Neural-network predictions for real and hypothetical materials (not first-principles results)

compound	theory	E_c − E_F at the interface [eV]
Cd(0001) on TiO2-ended BaTiO3(001) (cubic perovskite structure)	ML-r2SCAN+rVV10 with HSE06 band edges	-0.05
TiAl(101) on La2SiO5(100) (X1 oxyorthosilicate structure)	ML-r2SCAN+rVV10 with HSE06 band edges	1.84
CuZn(110) on Al2SiO5(001) (andalusite structure)	ML-r2SCAN+rVV10 with HSE06 band edges	3.49
Co(0001)/BN(110) (zinc blende type)	ML-r2SCAN+rVV10 with HSE06 band edges	3.02
Au(111) on LaInO3(100) (orthorhombic perovskite structure)	ML-r2SCAN+rVV10 with HSE06 band edges	2.10
Be(0001)/bixbyite-structured Y2O3(110)	ML-r2SCAN+rVV10 with HSE06 band edges	2.15
Ni(111)/scheelite-structured BaWO4(101)	ML-r2SCAN+rVV10 with HSE06 band edges	2.50
Ir(001)/SrO-terminated cubic perovskite-structured SrTiO3(001)	ML-r2SCAN+rVV10 with HSE06 band edges	1.02
Pd(111)/C(001) (diamond type)	ML-r2SCAN+rVV10 with HSE06 band edges	4.44
Tl(0001)/zircon-structured ScPO4(100)	ML-r2SCAN+rVV10 with HSE06 band edges	1.56
Fe(110)/spinel-structured MgAl2O4(001)	ML-r2SCAN+rVV10 with HSE06 band edges	3.01
Tl(0001) on Ca-ended CaZrO3(010) (orthorhombic perovskite structure)	ML-r2SCAN+rVV10 with HSE06 band edges	2.17